Machine-learning estimates, not calculations

When F-43m NiMnSb(100) on C2/m Gd3BiO3(100) is calculated with ML-predicted r²SCAN+rVV10 (remark: this method failed a lab check: work of separation), the work of separation W$_{sep}$ is 1.77 J/m2.
When P6/mmm SrPd5(0001) on Fm-3m Co2MnGe(111) is calculated with ML-predicted r²SCAN+rVV10, the work of separation W$_{sep}$ is 4.01 J/m2.
We ran ML-predicted r²SCAN+rVV10 on the Ru$_{2}$B$_{3}$(10$\bar{1}$1)/cubic CdSe(100) interface (remark: this method failed a lab check: work of separation) and found that its work of separation W$_{sep}$ is 1.51 J/m2.
When the Cr(110)/SrS$_{2}$(001) interface is calculated with ML-predicted r²SCAN+rVV10 (remark: this method failed a lab check: work of separation), the work of separation W$_{sep}$ is 2.85 J/m2.
We ran ML-predicted r²SCAN+rVV10 on I41/amd Mo2N(100) on P-6m2 MoP(10-10) and found that its work of separation W$_{sep}$ is 3.15 J/m2.
We ran ML-predicted r²SCAN+rVV10 on the ThRh$_{3}$(100)/ilmenite-type CaSnO$_{3}$(10$\bar{1}$4) interface (remark: this method failed a lab check: work of separation) and found that its work of separation W$_{sep}$ is 1.95 J/m2.
We ran ML-predicted r²SCAN+rVV10 on the Hf$_{2}$Ge(112)/CoPt(100) interface and found that its work of separation W$_{sep}$ is 4.35 J/m2.
We ran ML-predicted r²SCAN+rVV10 on the FePt(001)/MnIr(110) interface and found that its work of separation W$_{sep}$ is 4.73 J/m2.
We ran ML-predicted r²SCAN+rVV10 on the MgGeAs$_{2}$(001)/LaSF(001) interface and found that its work of separation W$_{sep}$ is 0.75 J/m2.
We ran ML-predicted r²SCAN+rVV10 on Be(0001) on Ga-ended Ti2GaC(0001) (211 MAX structure) (remark: this method has passed no lab check, and failed one on pairs that react) and found that its work of separation W$_{sep}$ is 2.47 J/m2.
We ran ML-predicted r²SCAN+rVV10 on the InF$_{3}$(11$\bar{2}$0)/MgBe$_{2}$N$_{2}$(0001) interface and found that its work of separation W$_{sep}$ is 0.87 J/m2.
We ran ML-predicted r²SCAN+rVV10 on the ThRh$_{3}$(100)/Ba$_{2}$NF(01$\bar{1}$2) interface (remark: this method failed a lab check: work of separation) and found that its work of separation W$_{sep}$ is 0.87 J/m2.
We ran ML-predicted r²SCAN+rVV10 on the In(001)/HoHg(100) interface and found that its work of separation W$_{sep}$ is 2.2 J/m2.
When the CsICl$_{2}$(10$\bar{1}$1)/Th$_{2}$N$_{2}$Te(103) interface is calculated with ML-predicted r²SCAN+rVV10, the work of separation W$_{sep}$ is 1.35 J/m2.
When the TiAl(101)/PrB$_{6}$(111) interface is calculated with ML-predicted r²SCAN+rVV10, the work of separation W$_{sep}$ is 3.37 J/m2.
We ran ML-predicted r²SCAN+rVV10 on Pnma ZrGe(010) on C2/c Ta6S(100) and found that its work of separation W$_{sep}$ is 3.2 J/m2.
When the V$_{3}$Si(110)/ZrRu(100) interface is calculated with ML-predicted r²SCAN+rVV10, the work of separation W$_{sep}$ is 5.41 J/m2.
We ran ML-predicted r²SCAN+rVV10 on the LuPd(100)/FePt(001) interface and found that its work of separation W$_{sep}$ is 3.74 J/m2.
We ran ML-predicted r²SCAN+rVV10 on P63/mmc MoSe2(0001) on I41/amd CaCrO4(101) and found that its work of separation W$_{sep}$ is 0.31 J/m2.
We ran ML-predicted r²SCAN+rVV10 on the YGe(001)/YSi(001) interface and found that its work of separation W$_{sep}$ is 2.68 J/m2.
We ran ML-predicted r²SCAN+rVV10 on P6/mmm ZrB2(10-11) on R-3c Fe2O3(10-11) (remark: this method failed a lab check: work of separation) and found that its work of separation W$_{sep}$ is 3.16 J/m2.
When I4/mmm Gd2BiO2(101) on P6322 Ni3N(11-21) is calculated with ML-predicted r²SCAN+rVV10, the work of separation W$_{sep}$ is 1.68 J/m2.
When the NbAu$_{2}$(11$\bar{2}$0)/GeS(100) interface is calculated with ML-predicted r²SCAN+rVV10 (remark: this method failed a lab check: work of separation), the work of separation W$_{sep}$ is 1.39 J/m2.
When the VIr$_{3}$(110)/SnNb$_{2}$O$_{6}$(100) interface is calculated with ML-predicted r²SCAN+rVV10 (remark: this method failed a lab check: work of separation), the work of separation W$_{sep}$ is 1.74 J/m2.